Machine-learning estimates, not calculations

film of P6/mmm TaB2(0001) on Im-3m Nb(110) by ML-r2SCAN+rVV10 => work of separation 6.13 J/m²